Neural-network predictions for possibly hypothetical materials

We ran ML-r2SCAN on the (10-14) surface plane of copper(I) sulfide (Cu2S) in R-3m and found that its surface energy is 0.2 J/m2.

We ran ML-r2SCAN+rVV10 on the (01-12) surface plane of Rb4ZnW2O6F6 in R-3m and found that its surface energy is 0.4 J/m2.

When the (10-10) surface plane of Th2TcNi3 in P6_3/mmc is calculated with ML-r2SCAN, the surface energy is 1.5 J/m2.

We ran ML-r2SCAN+rVV10 on the (110) surface of AgCu3Pd(AsO4)3 in C2/c and found that its surface energy is 0.8 J/m2.

We ran ML-r2SCAN on the (110) surface plane of Ag4Zn in I4/mmm and found that its surface energy is 1.0 J/m2.

When the (103) surface of Cu8Ga in I4/mmm is calculated with ML-r2SCAN, the surface energy is 1.6 J/m2.

When the (010) surface plane of Ti2TaB4 in Imm2 is calculated with ML-r2SCAN, the surface energy is 3.4 J/m2.

When the (110) surface of HfGa2Al in I4/mmm is calculated with ML-PBEsol, the surface energy is 1.6 J/m2.

We ran ML-r2SCAN on the (112) surface plane of Mg2ZnIn in P4/mmm and found that its surface energy is 0.7 J/m2.

We ran ML-r2SCAN on the (210) surface plane of Rb5Ag14Rh28 in P4/mbm and found that its surface energy is 0.9 J/m2.

When the (112) surface plane of AgZn2BO4 in I-42m is calculated with ML-r2SCAN+rVV10, the surface energy is 1.2 J/m2.

When the (130) surface plane of NbAsO3 in C2/c is calculated with ML-r2SCAN, the surface energy is 0.4 J/m2.

We ran ML-r2SCAN on the (100) surface plane of Li2La2Y4Ga in I4/mmm and found that its surface energy is 0.9 J/m2.

When the (20-1) surface plane of Cr2TiS4 in C2/m is calculated with ML-r2SCAN, the surface energy is 0.5 J/m2.

We ran ML-r2SCAN on the (100) surface of Sc2PtS5 in Pnma and found that its surface energy is 0.4 J/m2.

When the (110) surface of In2SiF6 in Fm-3m is calculated with ML-r2SCAN+rVV10, the surface energy is 0.2 J/m2.